Predictions of a model fitted to DFT for materials that may not exist:

Ca6In2ON in Fm-3m, #225 | ML-r²SCAN | αV/3 at 300 K: 14.2 ppm/°C
amorphous Ge13S87 | ML-HSE06 (remark: a learned potential made the glass) | estimated Eg excluding tail states: 3.23 eV
Sr2CaS3 in P-3m1, #164 | ML-G0W0 with spin-orbit coupling | estimated bandgap: 4.25 eV
Li4CdSi2Te3Se4 in C2 | ML-HSE06 | estimated bandgap: 2.90 eV
HfSnO4 in P-421m, #113 | ML-r²SCAN | estimated bandgap: 3.24 eV
LaGaO3/CaZr0.5Ti0.5O3 on LaAl0.75Lu0.25O3(001) | an ML model of a dielectric-dependent hybrid + spin-orbit coupling (remark: this method failed a lab check) | CBO (second layer relative to the first layer): -1.03 eV
ThPtIn in P-62m, (30-32) surface | ML-r²SCAN | surface energy per unit area: 1.29 J m-2
amorphous P0.67Al0.21Y0.12O2.17 | ML-r2SCAN with HSE06's shift (remark: a learned potential made the glass; this method failed a lab check) | estimated optical band gap (Tauc): 7.25 eV
amorphous SiO2–HfO2 dielectric stack incorporating a layer of Ga–Eu–O with cation fractions of 75% Ga and 25% Eu | ML-r²SCAN (remark: a learned potential made the glass; this method failed a lab check; the HfO2 is largely crystalline) | ΔVt: -0.046 V
Au2GeTe2Se in Cmc21, #36 | ML-r2SCAN+rVV10 | estimated bandgap: 0.00 eV
Pt2Pd in P63/m, #176, (0001) face | ML-RPBE | surface energy per unit area: 1.23 J m-2
amorphous Hf0.44Si0.39Na0.17O1.75 | ML-r2SCAN+rVV10 (remark: a learned potential made the glass) | tensile modulus: 88 GPa